Provenance: each value below was estimated by a machine-learned model emulating the named method, and none was calculated or measured. Some random noise has been added.

The short answer is that the ML-predicted r2SCAN energy of segregation (dopant at the optimal interface site minus dopant in the semiconductor) for substitutional Sb on the Ge site at the interface between PdGe and Ge(001) (remark: an idealized interface) is -1.3 eV.
Applied to one Pd atom in an interstitial position at the interface between Mo8P5 (relaxed from COD 1527600) and Si(111) (remark: an idealized interface), ML-predicted r2SCAN gives the bulk-to-interface segregation energy as -1.4 eV.
In this work, the segregation energy (negative when the best interface site is more stable than a site inside the semiconductor) for Mg at a site normally held by Si at the junction of Ni3Si (Cu3Au type) and SiGe(001) (remark: an idealized interface) at the ML-predicted r2SCAN level is -2.0 eV.
The ML-predicted r2SCAN interfacial dopant segregation energy for interstitial Au at the Na/Si(110) interface (remark: an idealized interface) is about -3.02 eV.
The predicted segregation energy (energy change on moving the dopant from inside the semiconductor to its most stable interface site) for substitutional In on the Si site at the plane of contact between amorphous Ho2Si2O7 and Si(001) (remark: an idealized interface; a learned potential made the glass), using ML-predicted r2SCAN, is 0.3 eV.
With ML-predicted r2SCAN, the segregation energy (best interface site versus semiconductor bulk, negative values favour pile-up) for one Co atom in an interstitial position at the TaC (rock salt)/Ge(110) interface (remark: an idealized interface) is -2.3 eV.
Modelling interstitial Ag at the junction of Sn (white tin) and Si(110) (remark: an idealized interface) with ML-predicted r2SCAN, one finds that the minimum segregation energy (interface minus semiconductor interior, at the most favourable site) is -2.7 eV.
In the case of one O atom in an interstitial position where NbH2 meets Si(110) (remark: an idealized interface), the bulk-to-interface transfer energy (dopant energy at the best interface site minus that in the semiconductor) from ML-predicted r2SCAN is 0.3 eV.
For reference, the ML-predicted r2SCAN segregation energy (energy change on moving the dopant from inside the semiconductor to its most stable interface site) for the NbGe2 (CrSi2 type)/Si(001) interface with a single Fe interstitial (remark: an idealized interface) is -2.62 eV.
Estimated bulk-to-interface transfer energy (dopant energy at the best interface site minus that in the semiconductor) for O at an interstitial site at the boundary between Si(001) and a film of amorphous Ta0.7Ga0.3O2.2 (remark: an idealized interface; a learned potential made the glass) (ML-predicted r2SCAN): -0.24 eV.
With ML-predicted r2SCAN, the segregation energy for B at an interstitial site placed at the Zr5Ge3 (Mn5Si3 type)-on-Si(001) interface (remark: an idealized interface) is -3.90 eV.
This section concerns the Fe_i defect at an interface site in the IrSi/Si(110) stack (remark: an idealized interface), whose interface segregation energy (lowest-energy interface site minus semiconductor bulk site) in ML-predicted r2SCAN is about -1.8 eV.
For the C_i defect at the Si(111) face beneath a layer of VCoSi (relaxed from COD 8102916) (remark: an idealized interface), the segregation energy (negative when the best interface site is more stable than a site inside the semiconductor) expected from ML-predicted r2SCAN is about -2.4 eV.
If ML-predicted r2SCAN is used for the vanadium interstitial at an interface site in the amorphous ErLaO3/Si(001) stack (remark: an idealized interface; a learned potential made the glass), the resulting interfacial segregation energy is -5.0 eV.
System: the HfRu (relaxed from COD 1538250)/Si(001) interface with interstitial B (remark: an idealized interface); functional: ML-predicted r2SCAN; segregation energy (negative when the best interface site is more stable than a site inside the semiconductor): -3.2 eV.
